Estimated by a model fitted to DFT

The lithium-chlorine pair (Li_{Al}–Cl_{O}) in α-aluminium oxide (R-3c, No. 167) was studied in ML-HSE (remark: shallow levels aren't counted), where its transition level above valence band (0/-1) equals 1.36 eV.
Within ML-r²SCAN, In_{i} diffusion in rhombohedral lanthanum aluminum oxide (charge state +1) is found to have a migration barrier of 1.09 eV.
Interstitial vanadium neighboring arsenic at a substitutional site in diamond cubic silicon was studied in surrogate HSE, where its binding energy (positive if they attract) (As_Si(+1) + vanadium_i(+1) → As_Si–vanadium_i(+2)) equals -0.27 eV.
The rhenium-gallium pair (Re_{Sr}–Ga_{Sr}) in tetragonal strontium titanium oxide was studied in ML-estimated HSE, where its binding energy (positive if they attract) (Ga_Sr(+1) + Re_Sr(+4) → Ga_Sr–Re_Sr(+5)) equals 0.13 eV.
Within ML-estimated HSE, Mg on Ga's site next to interstitial O in wurtzite GaN (P63mc) (remark: shallow levels aren't counted) is found to have a transition level above valence band (-1/-3) of 3.13 eV.
Within ML-estimated HSE, Mg on Hf's site next to interstitial O in HfO2 (Pca21) (remark: shallow levels aren't counted) is found to have a transition level above valence band (0/-2) of 1.66 eV.
Within ML-HSE, the tantalum-selenium pair (Ta_{Hf}–Se_{O}) in monoclinic HZO (Pc, No. 7) (ordered alloy structure) is found to have a binding energy (positive if they attract) (Se_O(0) + Ta_Hf(-4) → Se_O–Ta_Hf(-4)) of 0.99 eV.
Within ML-HSE, S on O's site next to Ta on In's site in bixbyite In2O3 (Ia-3) is found to have a binding energy (positive if they attract) (S_O(0) + Ta_In(+2) → S_O–Ta_In(+2)) of -0.17 eV.
Within ML-predicted HSE, the lithium-molybdenum pair (Li_{i}–Mo_{Ga}) in β-gallia (C2/m, No. 12) is found to have a binding energy (positive if they attract) (between neutral defects) of 0.08 eV.
The lithium-cadmium pair (Li_{i}–Cd_{Si}) in alpha-quartz silicon dioxide was studied in ML-HSE (remark: shallow levels aren't counted), where its transition level above valence band (+1/0) equals 0.76 eV.
Au_{i} diffusion in diamond-cubic carbon (charge state 0) was studied in ML-estimated r²SCAN, where its migration barrier equals 1.22 eV.
Within ML-predicted HSE, the tin-selenium pair (Sn_{Ti}–Se_{O}) in anatase titania is found to have a binding energy (positive if they attract) (Fermi level at the conduction band's bottom) of 0.03 eV.
Within ML-HSE, the carbon-beryllium pair (C_{O}–Be_{Cu}) in cuprite dicopper oxide is found to have a binding energy (positive if they attract) (between neutral defects) of 1.9 eV.
Within estimated HSE, Cl on C's site next to interstitial Be in 3C-SiC (F-43m) (remark: shallow levels aren't counted) is found to have a transition level above valence band (+3/+2) of 1.39 eV.
The hydrogen-magnesium pair (H_{i}–Mg_{W}) in 2H-tungsten diselenide (P63/mmc, No. 194) was studied in surrogate HSE (remark: shallow levels aren't counted), where its transition level above valence band (-1/-2) equals 0.77 eV.
Within estimated HSE, the fluorine-chlorine pair (F_{i}–Cl_{i}) in wurtzite zinc(II) oxide (P63mc, No. 186) (remark: shallow levels aren't counted) is found to have a transition level above valence band (+1/0) of 0.23 eV.